formula  theory  remark  hole barrier from the first layer into the second [eV]
In0.3125Ga0.6875Sb/In0.1875Al0.8125As0.625Sb0.375 on In0.125Al0.875Sb(001)  ML-HSE06 + spin-orbit coupling  this method failed a lab check  0.48
In0.5Al0.5As0.625Sb0.375/Al0.0625Ga0.9375As0.3125Sb0.6875 on GaSb(001)  ML-HSE06 + spin-orbit coupling  this method failed a lab check  -0.43
GaAs0.5Sb0.5/In0.3125Ga0.6875P heterostructure (substrate: In0.5Al0.5P(001))  ML-HSE06 + spin-orbit coupling  this method failed a lab check  0.99
In0.75Ga0.25As/In0.4375Ga0.5625As0.75P0.25 heterostructure (substrate: In0.75Al0.25As(001))  ML-HSE06 + spin-orbit coupling  this method failed a lab check  -0.04
Al0.5625Ga0.4375As0.375Sb0.625/In0.5Al0.4375Ga0.0625As heterostructure (substrate: InP(001))  ML-HSE06 + spin-orbit coupling  this method failed a lab check  0.56
Si0.40625Ge0.59375/Ge heterostructure (substrate: Ge(110))  ML-HSE06 + spin-orbit coupling  this method failed a lab check  -0.26
In0.6875Ga0.3125P/AlP0.5625Sb0.4375 heterostructure (substrate: GaAs(001))  ML-HSE06 + spin-orbit coupling  this method failed a lab check  -0.43
In0.25Ga0.75P/AlAs0.5P0.5 heterostructure (substrate: GaAs(001))  ML-HSE06 + spin-orbit coupling  this method failed a lab check  0.34
GaSb/In0.5625Al0.4375As0.75Sb0.25 on In0.625Al0.375As(001)  ML-HSE06 + spin-orbit coupling  this method failed a lab check  0.70
Si0.84375Ge0.15625/Si0.96875Ge0.03125 heterostructure (substrate: GaAs(001))  ML-HSE06 + spin-orbit coupling  this method failed a lab check  0.07
In0.8125Al0.1875As0.1875Sb0.8125/InSb heterostructure (substrate: InP0.125Sb0.875(001))  ML-HSE06 + spin-orbit coupling  this method failed a lab check  -0.15
In0.4375Ga0.5625P0.4375Sb0.5625/Hg0.25Zn0.625Cd0.125S0.5Te0.5 heterostructure (substrate: Zn0.375Cd0.625Se(001))  ML-HSE06 + spin-orbit coupling  this method failed a lab check  0.71
Hg0.5Mg0.5S/Al0.8125Ga0.1875As0.75Sb0.25 heterostructure (substrate: GaAs(110))  ML-HSE06 + spin-orbit coupling  this method failed a lab check  -1.44
In0.3125Al0.6875As0.3125Sb0.6875/Hg0.6875Cd0.3125Se heterostructure (substrate: AlAs0.375Sb0.625(001))  ML-HSE06 + spin-orbit coupling  this method failed a lab check  0.55
GaAs0.125P0.625Sb0.25/In0.4375Ga0.5625P on In0.125Ga0.875As(001)  ML-HSE06 + spin-orbit coupling  this method failed a lab check  0.51
InAs/InAs0.25P0.375Sb0.375 heterostructure (substrate: GaSb(001))  ML-HSE06 + spin-orbit coupling  this method failed a lab check  -0.26